# Learned estimates of DFT results for possibly hypothetical materials (not calculations)

formula; symmetry; system; functional; remark; result
RbDyS2 (rubidium dysprosium sulfide); R-3m; P-on-S substitution (P_S), under the most favorable growth conditions for the defect; ML-r2SCAN+rVV10 with HSE06 band edges; further charges may be stable; defect formation energy at mid-gap 1.38 eV
Be2Ga3AlO8 (beryllium gallium aluminum oxide); R-3m; H interstitial (H_i); an ML model of the study of a defect (r2SCAN, against HSE06's band edges); further charges may be stable; defect formation energy at mid-gap under the most favorable growth conditions 1.38 eV
PoO2; Fm-3m; S-on-O substitution (S_O), under the most favorable growth conditions for the defect; ML-r2SCAN with HSE06 band edges; further charges may be stable; defect formation energy at mid-gap 3.08 eV
Cu2CdGeTe2Se2; C2; H interstitial (H_i); an ML model of the study of a defect (r2SCAN+rVV10, against HSE06's band edges); further charges may be stable; defect formation energy at mid-gap under the most favorable growth conditions 1.67 eV
Co12TiO20; I23; F on O's site, in the growth that favours it most; ML-r2SCAN with HSE06 band edges; further charges may be stable; defect formation energy at mid-gap 0.22 eV
ZnRh2O4 spinel; -; O self-interstitial (O_i), under the most favorable growth conditions for the defect; ML-r2SCAN with HSE06 band edges; further charges may be stable; defect formation energy at mid-gap 2.72 eV
Ba2NpSnS6 (barium neptunium tin sulfide); P21/c; Ba on the S site (Ba_S), under the most favorable growth conditions for the defect; ML-r2SCAN+rVV10 with HSE06 band edges; further charges may be stable; defect formation energy at mid-gap 3.28 eV
MgAl2Se4 (magnesium aluminum selenide); R-3m; Se self-interstitial (Se_i), under the most favorable growth conditions for the defect; ML-r2SCAN+rVV10 with HSE06 band edges; further charges may be stable; defect formation energy at mid-gap 1.81 eV
Mg3Fe2AsSe6; P21; Fe on the Se site (Fe_Se), under the most favorable growth conditions for the defect; ML-r2SCAN+rVV10 with HSE06 band edges; further charges may be stable; defect formation energy at mid-gap 3.02 eV
ordered MgSe0.5S0.5; I-42d; Li-on-Mg substitution (Li_Mg); an ML model of the study of a defect (r2SCAN, against HSE06's band edges, with one trapped carrier's self-interaction removed); further charges may be stable; defect formation energy at mid-gap under the most favorable growth conditions 0.38 eV
BaB2Se4; Cc; La on Ba's site, in the growth that favours it most; ML-r2SCAN+rVV10 with HSE06 band edges; further charges may be stable; defect formation energy at mid-gap 1.35 eV
SrNiO3; P63/mmc; Sr vacancy, in the growth that favours it most; ML-r2SCAN with HSE06 band edges; further charges may be stable; defect formation energy at mid-gap 3.67 eV
TeO2; P212121; C-on-O substitution (C_O), under the most favorable growth conditions for the defect; ML-r2SCAN with HSE06 band edges; further charges may be stable; defect formation energy at mid-gap 4.63 eV
Mg2HgCdSe4 (magnesium mercury cadmium selenide); I-42m; Na-on-Cd substitution (Na_Cd), under the most favorable growth conditions for the defect; ML-r2SCAN+rVV10 with HSE06 band edges; further charges may be stable; defect formation energy at mid-gap 0.73 eV
Ga2GeS; I-42d; S monovacancy (V_S), under the most favorable growth conditions for the defect; ML-r2SCAN+rVV10 with HSE06 band edges; further charges may be stable; defect formation energy at mid-gap 1.82 eV
Y3ScO6 (yttrium scandium oxide); R-3; Ba-on-Y substitution (Ba_Y), under the most favorable growth conditions for the defect; ML-r2SCAN with HSE06 band edges; further charges may be stable; defect formation energy at mid-gap 0.93 eV